None of the values below was calculated or measured; each is a machine-learned estimate of what the named method would yield. Some random noise has been added.

Our ML-estimated r2SCAN+rVV10 estimate of the relaxed film-substrate work of separation for the interface between Sn(100) and rock salt-type NbN(001) containing 5.2e14 atoms/cm² of Al (remark: this method has passed no lab check, and failed one on pairs that react) is 1.6 J/m2.
We consider the W(110)/C-ended W2C(110) (ζ-Fe2N structure) junction incorporating 1.1e15 atoms/cm² of Mg (remark: not checked against measurements), for which the ML-estimated r2SCAN relaxed interfacial work of separation is 2.5 J/m2.
Checked the ML-estimated r2SCAN best-site segregation energy (interface minus semiconductor interior) for the Na interstitial at the interface of Ge(110) with an overlayer of V3Ge (relaxed from COD 1538974) (remark: an idealized interface) and got -1.8 eV.
As for an extra Sc atom between lattice sites bound to a vacancy whose nearest neighbours include two Mg in Si (Fd-3m), the trap binding energy (last interstitial only, all species neutral, positive if trapped) with ML-estimated HSE06 comes out at 2.6 eV.
Within ML-estimated r2SCAN, the segregation energy (dopant energy at the best interface site minus that inside the semiconductor) for the Al-on-Si substitution at the plane of contact between Cr3Si and SiGe(001) (remark: an idealized interface) comes to about -0.8 eV.
The table lists the ML-estimated r2SCAN segregation energy (energy change on moving the dopant from inside the semiconductor to its most stable interface site) for one Mo atom in an interstitial position at the plane of contact between PtGe2 and Si(001) (remark: an idealized interface) as -1.1 eV.
The ML-estimated HSE06 prediction for the incremental interstitial binding energy of the N_i defect attached to a vacant site bordered by two Zn in substitutional positions in silicon (remark: all defects neutral) is 4.2 eV.
The ML-estimated HSE06 functional places the binding energy (separated minus paired, all defects neutral) for a complex of interstitial W and the N-on-Ge substitution at nearest-neighbour separation in germanium at 2.9 eV.
Property: relaxed work of separation; system: Al3Sc(111) on rhombohedral trifluoride-type AlF3(01-12) with 2.8 atoms of F per square nanometre between them (remark: this method failed a lab check: a work of adhesion's change between two substrates); ML-estimated r2SCAN+rVV10 value: about 0.87 J/m².
In the ML-estimated r2SCAN description of the Ru(0001)/molybdite-type MoO3(100) boundary decorated with 0.89 ML of Cl (remark: not checked against measurements), the relaxed work of separation is about 0.15 J/m².
With exchange and correlation described by ML-estimated r2SCAN, the dopant segregation energy (best interface site relative to the semiconductor interior, negative if the interface is preferred) for Ti at an interstitial site at the interface of VIr on Si(001) (remark: an idealized interface) is -1.6 eV.
The entry for substitutional B at the Si(110) face beneath a layer of Sr (fcc) (remark: an idealized interface) records the ML-estimated r2SCAN segregation energy (minimum dopant energy over interface sites minus its energy within the semiconductor) as -0.79 eV.
